Estimates, from a fitted model

Columns: ML-estimated lattice parameter c [Å]; ML-estimated atomic volume [Å³/atom]
NdAgGe [P-62m], 4.14 22
cerium nickel boride (Ce$_5$Ni$_{19}$B$_6$) [No. 191], 6.8 12.4
CaCo$_{1.664}$Ni$_{0.0618}$Si$_{0.1442}$As$_2$ [No. 139], 11.6 17.0
lithium nickel cobalt nitride (Li$_{1.36}$Ni$_{0.553}$Co$_{0.237}$N) [No. 191], 5.7 10.7
FeMnPt$_2$ intermetallic [No. 123], 3.84 14.1
LiBr0.23Cl0.77 [P63mc], 8.9 20
manganese thallium iodide (MnTl$_4$I$_6$) [No. 128], 9.9 38
Tb$_2$NiAl$_{2.8}$Rh$_{1.2}$Ge$_2$ [No. 139], 10.0 17.5
terbium manganese antimonide (TbMn$_6$Sb$_6$) [No. 191], 8.0 21
Sm$_2$Al$_4$Sn$_2$Fe intermetallic [No. 139], 18.7 21
NiClO [No. 148], 12.5 14.7
Fe$_6$CdSn$_2$S$_{14}$ [No. 173], 9.4 21
SrCo$_2$Sn$_2$ intermetallic [No. 139], 12.0 21
nickel tin phosphide (Ni$_6$Sn$_{2.02}$P$_{0.98}$) [No. 189], 4.29 12.9
HfGaSnAs [P4/nmm], 12.9 21
OsClO [No. 129], 6.8 16.7
LuRb$_3$Si$_2$O$_7$ [No. 194], 15.3 16.2
Li3Sn0.4Sb0.6Se4 [I-42m], 11.3 23
gadolinium zinc hydride (Gd$_2$ZnH$_8$) [No. 102], 6.8 9.8
LiCaB3O6 [R3], 14.0 10.0
NdSnCo$_2$ intermetallic [No. 129], 7.2 18.3
strontium copper phosphide (SrCu$_4$P$_2$) [No. 166], 19.3 15.7
copper silicide (Cu$_3$Si$_2$) [No. 166], 15.0 13.1
palladium iron oxide (PdFeO$_2$) [No. 166], 18.8 11.3
Cs6CdSe4 [P63mc], 9.4 42
CsNiBi [P4/nmm], 9.1 35
barium hexafluoroplatinate (BaPtF$_6$) [No. 166], 7.7 14.5
Ho4Ge2S3O7 [I41/amd], 9.2 14.9
Na$_3$O$_{36}$Pr$_{14}$V$_6$ [No. 167], 11.8 13.9
CuH$_2$Pb$_2$Cl$_2$BrO$_2$ [No. 142], 10.6 18.5
TlBPd$_2$O$_3$F$_2$ [No. 155], 12.0 14.8
Nb$_2$GeAu$_3$ [No. 194], 7.4 16.8